Estimates for ideal, clean interfaces

| Crystal | Method | Work of separation [J/m²] |
|---|---|---|
| trigonal SiO2(01-11) grown on Ba2ZnBi2(010) | ML-predicted r²SCAN+rVV10 | 1.05 |